Estimates for ideal, clean interfaces

Formula & Method & Remark & Result \\
\hline
hexagonal Re (0001)/rhombohedral Ni3S2 (10-11) interface & ML-predicted r2SCAN+rVV10 & - & separation work 2.9 J/m2 \\
trigonal Ag2F (10-10)/CsCl-type PrHg (110) interface & ML-predicted r2SCAN+rVV10 & - & separation work 2.6 J/m2 \\
monoclinic MoO2 (10-1)/rhombohedral As (0001) interface & ML-predicted r2SCAN+rVV10 & - & separation work 0.4 J/m2 \\
hexagonal Hf5Al3N (10-11)/rhombohedral RbLuSe2 (10-14) interface & ML-predicted r2SCAN+rVV10 & this method failed a lab check: work of separation & separation work 1.2 J/m2 \\
cubic La (111)/α-Cr2O3 (0001) interface & ML-predicted r2SCAN+rVV10 & this method failed a lab check: work of separation & separation work 3.1 J/m2 \\
Cu (111) on a SrMoO4 (001) (scheelite type) substrate & ML-predicted r2SCAN+rVV10 & this method failed a lab check: a work of adhesion's change between two substrates & ideal work of separation (W_sep) 0.6 J/m2 \\
hexagonal MnBi (10-10)/monoclinic As2S3 (010) interface & ML-predicted r2SCAN+rVV10 & this method failed a lab check: work of separation & separation work 0.8 J/m2 \\
marcasite-type CuSe2 (101)/cubic CsBr (110) interface & ML-predicted r2SCAN+rVV10 & this method failed a lab check: work of separation & separation work 0.3 J/m2 \\
cubic HfN (100)/γ-AgI (100) interface & ML-predicted r2SCAN+rVV10 & this method failed a lab check: work of separation & separation work 0.9 J/m2 \\
P63/mmc Tc(0001) on Pm-3m YB6(110) & ML-predicted r2SCAN+rVV10 & - & separation work 3.7 J/m2 \\
cubic CoSi2 (111)/bcc Na (111) interface & ML-predicted r2SCAN+rVV10 & - & separation work 1.6 J/m2 \\
Pt3Sn (111) on a N-terminated Ta2N (−12−11) (ε-Fe2N type) substrate & ML-predicted r2SCAN+rVV10 & this method has passed no lab check, and failed one on pairs that react & ideal work of separation (W_sep) 3.2 J/m2 \\
P63/mmc Pm(0001) on Pnma IrSi(010) & ML-predicted r2SCAN+rVV10 & - & separation work 3.6 J/m2 \\
CsCl-type LiTl (100)/tetragonal Ag2BaGeS4 (001) interface & ML-predicted r2SCAN+rVV10 & this method failed a lab check: work of separation & separation work 0.9 J/m2 \\
β-W (100)/fcc Ni (111) interface & ML-predicted r2SCAN+rVV10 & - & separation work 5 J/m2 \\
P4/mmm Ba2Nb5O9(001) on Im-3m Na(111) & ML-predicted r2SCAN+rVV10 & - & separation work 1.3 J/m2 \\